monoclinic Rb4Li4U2BeZnS10 (space group C2/m), carriers: electrons
functional: ML-HSE06 with spin-orbit coupling where it matters, over all directions
average electron effective mass: 7 mₑ